Values estimated by a neural network for materials that may not exist.

## crystalline Mo3AlN4 in contact with ZrO2, with 4.5 interfacial O atoms per nm²
ML-r2SCAN results
remark: a learned potential made the glass; this method failed a lab check
eWF: 4.7 eV

## Ni3Al in contact with ZrO2
ML-r2SCAN results
remark: a learned potential made the glass; this method failed a lab check
eWF: 4.2 eV

## Zr3Sn in contact with Al2O3
ML-r2SCAN results
remark: a learned potential made the glass; this method failed a lab check
eWF: 3.8 eV

## Nb3Zn on amorphous SiO2
ML-r2SCAN results
remark: a learned potential made the glass; this method failed a lab check
eWF: 4.0 eV

## crystalline RuW in contact with Al2O3
ML-r2SCAN results
remark: a learned potential made the glass; this method failed a lab check
eWF: 4.5 eV

## NiTl on amorphous HfO2
ML-r2SCAN results
remark: a learned potential made the glass; this method failed a lab check
eWF: 3.9 eV

## PtZr on amorphous HfSiO4
ML-r2SCAN results
remark: a learned potential made the glass; this method failed a lab check
eWF: 4.0 eV

## crystalline NbRe in contact with HfSiO4
ML-r2SCAN results
remark: a learned potential made the glass; this method failed a lab check
eWF: 4.3 eV

## Pb3Ba in contact with SiO2
ML-r2SCAN results
remark: a learned potential made the glass; this method failed a lab check
eWF: 3.1 eV

## CaOs in contact with Al2O3
ML-r2SCAN results
remark: a learned potential made the glass; this method failed a lab check
eWF: 3.3 eV

## largely disordered Sc3Ir in contact with HfO2, with 2 interfacial O atoms per nm²
ML-r2SCAN results
remark: a learned potential made the glass; this method failed a lab check
eWF: 3.4 eV

## Tc3Co on amorphous HfO2
ML-r2SCAN results
remark: a learned potential made the glass; this method failed a lab check
eWF: 4.1 eV

## GaZr in contact with HfSiO4
ML-r2SCAN results
remark: a learned potential made the glass; this method failed a lab check
eWF: 4.0 eV

## CaTi in contact with ZrO2, with 4.5 interfacial O atoms per nm²
ML-r2SCAN results
remark: a learned potential made the glass; this method failed a lab check
eWF: 3.5 eV

## CoIr in contact with HfO2
ML-r2SCAN results
remark: a learned potential made the glass; this method failed a lab check
eWF: 4.6 eV

## crystalline TaZr in contact with Al2O3
ML-r2SCAN results
remark: a learned potential made the glass; this method failed a lab check
eWF: 3.7 eV